Approximate values from a learned model (not simulated directly):

ML-r2SCAN with HSE06 band edges run on orthorhombic BaGaGe2As3 (Pnma), Ba antisite on the Ga site (remark: further charges may be stable) finished: trap level Et − Ev (0/-1) = 0.08 eV
ML-DFT-r2SCAN run on W (Pm-3n), dilute Zr solute finished: enthalpy of solution from the pure element = 0.54 eV
ML-r2SCAN+U+rVV10 run on orthorhombic ordered CoIn0.5Al0.5O3 (Fdd2) (remark: without LO-TO splitting) finished: maximum zone-center phonon frequency (no LO-TO splitting) = 759 cm⁻¹
ML-r2SCAN+U run on rhombohedral MgCrH6 (R-3) finished: hole effective mass = 3.02 m_e
ML-DFT-r2SCAN run on amorphous SiO2/HfO2 with a mixed-oxide dipole layer (50% Ac, 50% V) (remark: a learned potential made the glass; this method failed a lab check; the HfO2 is largely crystalline) finished: Vt shift = -0.407 V
ML-r2SCAN with HSE06's shift run on amorphous BaO-doped SiO2 (14 mol% BaO) (remark: a learned potential made the glass; this method failed a lab check) finished: predicted optical band gap (Tauc) = 6.59 eV
ML-r2SCAN+rVV10 with HSE06 band edges run on Ni(001) on LaOBr(001) (matlockite structure) finished: n-SBH = 1.42 eV
ML-DFT-r2SCAN run on tetragonal YScP (P4/mnc) finished: predicted band-gap energy = 0.00 eV
ML-DFT-r2SCAN run on SiTeO5 (Fddd), Te and Si on each other's sites, charge: 0 finished: total energy change on exchanging the positions of two nearby atoms = 3.29 eV
ML-DFT-HSE06 run on Fe3I4Br2 (Pnna), (100) surface, from the bulk band edges finished: VBM depth below vacuum = 6.57 eV
ML-DFT-r2SCAN run on trigonal Sc12Fe6Ge (P-3) finished: enthalpy of formation = -0.07 eV per atom
ML-r2SCAN+rVV10 run on monoclinic FeCo7As8 (Pm) finished: enthalpy of formation = -0.20 eV per atom
ML-DFT-r2SCAN run on tetragonal Ba4In2Tc6AgGe7 (I4/mmm) finished: B0 = 55 GPa
ML-r2SCAN+U run on monoclinic FeMoO4F(10-1) slab (C2/c), from the bulk band edges finished: VBM depth below vacuum = 9.08 eV
ML-r2SCAN with hybrid band edges run on amorphous Al0.8Ta0.2O1.03N0.44 on monolayer MoS2 (remark: a learned potential made the glass; this method failed a lab check) finished: conduction-band offset ΔEc (Al0.8Ta0.2O1.03N0.44 relative to MoS2) = 1.64 eV
ML-r2SCAN with HSE06 band edges run on LaOs2 on ZnTe(001) (remark: this method failed a lab check) finished: n-SBH = 0.64 eV
ML-DFT-r2SCAN run on orthorhombic CsY14Ca12Se2 (Immm) finished: enthalpy of formation = -0.21 eV per atom
ML-DFT-r2SCAN run on La3CuGeS7 (P63), (10-11) surface finished: surface energy = 0.74 J/m2
ML-DFT-r2SCAN run on Be6Co2Si3C7 (P63mc), (21-30) surface finished: VBM depth below vacuum = 4.36 eV
ML-r2SCAN with HSE06 band edges run on NbCr2/Si(001) interface (remark: this method failed a lab check) finished: n-SBH = 0.45 eV
ML-DFT-r2SCAN run on Er2Si4CN6 (P21/c), Si and Er on each other's sites, charge: 0 finished: total energy change on exchanging the positions of two nearby atoms = 5.26 eV
ML-DFT-r2SCAN run on cubic LaCuAgZn (F-43m) finished: predicted band-gap energy = 0.00 eV
ML-r2SCAN+rVV10 run on bilayer Mg2Tl2Te5 (remark: this method failed a lab check) finished: reversible work of separation per unit interface area = 0.292 J/m2
ML-DFT-r2SCAN run on amorphous HfO2/Rh3Pt interface (remark: a learned potential made the glass) finished: unrelaxed W_sep = 1.66 J/m2